ScTiNi₂Pt₄ intermetallic (No. 139) by ML-r²SCAN -> imaginary dielectric function ε_2 (interband only) at 3 eV 23.3
CaRu₂PAu (No. 63) by ML-r²SCAN -> imaginary dielectric function ε_2 (interband only) at 3 eV 12.8
LaMg₂Pd₃ intermetallic (No. 123) by ML-r²SCAN -> imaginary dielectric function ε_2 (interband only) at 3 eV 8.2
In₂Au₂Sn₃ intermetallic (No. 12) by ML-r²SCAN -> imaginary dielectric function ε_2 (interband only) at 3 eV 8.8
GdMgSn₂ intermetallic (No. 123) by ML-r²SCAN -> imaginary dielectric function ε_2 (interband only) at 3 eV 13.6
Y₄AuTi₃ intermetallic (No. 65) by ML-r²SCAN -> imaginary dielectric function ε_2 (interband only) at 3 eV 10.6
Ca₂Ba₅As₃N₂ (No. 139) by ML-r²SCAN -> imaginary dielectric function ε_2 (interband only) at 3 eV 5.50
Ca₂MgBeAg₂Ge₈Pt₆ (No. 115) by ML-r²SCAN -> imaginary dielectric function ε_2 (interband only) at 3 eV 10.1
yttrium rhodium arsenide (Y₂RhAs₂) (No. 186) by ML-r²SCAN -> imaginary dielectric function ε_2 (interband only) at 3 eV 9.3
Zr₁₅Al₃Fe₂₄Cu₁₆Au₂ (No. 156) by ML-r²SCAN -> imaginary dielectric function ε_2 (interband only) at 3 eV 15.1
ζ-Fe2N-type V₂C by ML-r²SCAN -> imaginary dielectric function ε_2 (interband only) at 3 eV 18.3
cesium thorium aluminum silicide (CsTh₆Al₇Si₁₁) (No. 187) by ML-r²SCAN -> imaginary dielectric function ε_2 (interband only) at 3 eV 16.8
Sr3Al3Cr2Rh15 (P3) by ML-r²SCAN -> imaginary dielectric function ε_2 (interband only) at 3 eV 13.6
Pt₃Cu₂Ga₄ intermetallic (No. 12) by ML-r²SCAN -> imaginary dielectric function ε_2 (interband only) at 3 eV 11.6
Sc₄PtZn₃ intermetallic (No. 123) by ML-r²SCAN -> imaginary dielectric function ε_2 (interband only) at 3 eV 9.2
Nd₄Fe₄CuAu₃ intermetallic (No. 57) by ML-r²SCAN -> imaginary dielectric function ε_2 (interband only) at 3 eV 11.9
tin niobium telluride (SnNb₂Te₂) (No. 147) by ML-r²SCAN -> imaginary dielectric function ε_2 (interband only) at 3 eV 15.1
Sr₈Mg₂Ag intermetallic (No. 87) by ML-r²SCAN -> imaginary dielectric function ε_2 (interband only) at 3 eV 3.22
CrV₅Mo₂ intermetallic (No. 139) by ML-r²SCAN -> imaginary dielectric function ε_2 (interband only) at 3 eV 23.5
lanthanum rhodium copper germanide (La₂RhCuGe₂) (No. 187) by ML-r²SCAN -> imaginary dielectric function ε_2 (interband only) at 3 eV 10.2
Zr₆ScRh₅ intermetallic (No. 71) by ML-r²SCAN -> imaginary dielectric function ε_2 (interband only) at 3 eV 12.4
Ta2CuPd (R-3m) by ML-r²SCAN -> imaginary dielectric function ε_2 (interband only) at 3 eV 14.3
Ba3In2Ru2 (P4nc) by ML-r²SCAN -> imaginary dielectric function ε_2 (interband only) at 3 eV 9.5
AuMn2Te4 (C2/m) by ML-r²SCAN -> imaginary dielectric function ε_2 (interband only) at 3 eV 9.5